formula & space group & case & theory & remark & result \\
\hline
ordered Sb$_2$S$_{0.5}$Se$_{2.5}$ & #6 & (001) face & ML-r²SCAN+rVV10 & - & E$_{vac}$ − E$_{VBM}$ 5.48 eV \\
ZrNb$_5$C$_6$ (zirconium niobium carbide) & #10 & $\mathrm{Va_{C}}^{0}$ defect, C-rich & ML-DFT (r2SCAN) & - & E$_f$ 0.06 eV \\
VRhPd intermetallic & #59 & $\mathrm{Va_{Rh}}^{0}$ defect, Rh-rich & ML-DFT (r2SCAN) & - & E$_f$ 2.29 eV \\
LaAg$_2$Bi intermetallic & #225 & Ag–Bi exchange defect, charge: 0 & ML-DFT (r2SCAN) & - & energy required to interchange two atoms on nearby lattice sites 1.26 eV \\
ThFe2GeSi & I4mm & - & ML-DFT (r2SCAN) & - & formation enthalpy -0.49 eV/atom \\
Ti5Nb3Fe4Co3Sn6 & Amm2 & - & ML-DFT (r2SCAN) & - & formation enthalpy -0.21 eV/atom \\
tantalum (110) coating on W-terminated tungsten carbide (0001) & - & - & ML-r²SCAN+rVV10 & this method failed a lab check & work of separation W$_{sep}$ 5.60 J m-2 \\
AgInS$_2$ (silver indium sulfide) & #122 & $\mathrm{S_{i}}$ defect & ML-hybrid DFT (HSE06) & further charges may be stable & transition level ε(1+/0) measured from the VBM 0.30 eV \\
Mg$_2$Al$_2$Ta$_2$O$_9$ (magnesium aluminum tantalum oxide) & #165 & $\mathrm{Mo_{Ta}}$ defect & ML-hybrid DFT (HSE06) & further charges may be stable & transition level ε(1+/0) measured from the VBM 0.53 eV \\
Mg$_2$ScMoO$_6$ (magnesium scandium molybdenum oxide) & #1 & at 300 K & ML-r²SCAN+U & - & lattice thermal conductivity without isotope scattering 7.4 W/(m K) \\
GaO$_8$RbSe$_2$ & #147 & - & ML-hybrid DFT (HSE06) & - & high-frequency dielectric constant ε$_∞$ 2.66 \\
La$_2$Ni$_{16}$In intermetallic & #160 & (11$\bar{2}$0) face & ML-RPBE & - & H adsorption energy (RPBE) -0.67 eV \\
zirconium trialuminide/zinc sulfide (110) Schottky junction & - & - & ML-r²SCAN with HSE06 band edges & this method failed a lab check & barrier height Φ$_{Bn}$ 1.16 eV \\
SrYAgSeS2 & Cmcm & (011) surface, from the bulk band edges & ML-hybrid DFT (HSE06) & - & E$_{vac}$ − E$_{VBM}$ 6.17 eV \\
Ti$_2$VN$_3$ (titanium vanadium nitride) & #164 & - & ML-r²SCAN, quasi-harmonic to first order & - & r²SCAN orientation-averaged coefficient of linear thermal expansion at 300 K 7.0 ×10⁻⁶ K⁻¹ \\
Imma MgB7(001) on Fm-3m ZrO2(111) & - & - & ML-r²SCAN+rVV10 & this method failed a lab check & work of separation W$_{sep}$ 1.78 J m-2 \\